Machine-learning estimates, not calculations

ML-estimated r²SCAN+rVV10 predicts that Fm-3m Ag(100) on P4/mbm Mo3B2(201) has a work of separation W_sep of 2.5 J/m².
ML-estimated r²SCAN+rVV10 gives PbClF(001) with a monoclinic Al₂O₃(100) overlayer a work of separation W_sep of 0.3 J/m².
ML-estimated r²SCAN+rVV10 gives Pm-3m ZrIr3(111) on Pm-3n Mo3Ge(110) a work of separation W_sep of 4.7 J/m².
ML-estimated r²SCAN+rVV10 gives Co₃O₄(100) with an AgCuS(110) overlayer a work of separation W_sep of 1.7 J/m².
ML-estimated r²SCAN+rVV10 gives Ir(001) on top of CdF₂(111) (fluorite structure) (remark: this method failed a lab check: a work of adhesion's change between two substrates) a work of separation W_sep of 0.9 J/m².
ML-estimated r²SCAN+rVV10 predicts that CoGa(110) with a PtGe₂(110) overlayer has a work of separation W_sep of 2 J/m².
ML-estimated r²SCAN+rVV10 gives Im-3m Mo(110) on Fm-3m YB12(110) a work of separation W_sep of 5.2 J/m².
ML-estimated r²SCAN+rVV10 gives Mo₃Si(110) with a V₃Sn(110) overlayer a work of separation W_sep of 6.8 J/m².
ML-estimated r²SCAN+rVV10 gives Tc(10-11) with a TaB(001) overlayer a work of separation W_sep of 5.6 J/m².
ML-estimated r²SCAN+rVV10 gives PaIr₃(100) with a Mo₃B₂(201) overlayer a work of separation W_sep of 4.9 J/m².
ML-estimated r²SCAN+rVV10 gives Pnma SrZrO3(101) on P4/nmm BaZrN2(001) a work of separation W_sep of 2.7 J/m².
ML-estimated r²SCAN+rVV10 predicts that Ba₂PCl(0001) with an Ir(100) overlayer (remark: this method failed a lab check: work of separation) has a work of separation W_sep of 1.1 J/m².
ML-estimated r²SCAN+rVV10 gives δ-NbN(100) with a Ti₂InN(0001) overlayer a work of separation W_sep of 3.8 J/m².
ML-estimated r²SCAN+rVV10 predicts that Li₂CeP₂(0001) with a NiB(010) overlayer (remark: this method failed a lab check: work of separation) has a work of separation W_sep of 1.1 J/m².
ML-estimated r²SCAN+rVV10 gives R-3m RbSmO2(0001) on P42/mnm TiO2(100) a work of separation W_sep of 0.5 J/m².
ML-estimated r²SCAN+rVV10 predicts that Fdd2 Au2O3(110) on P4mm BaTiO3(100) has a work of separation W_sep of 2.1 J/m².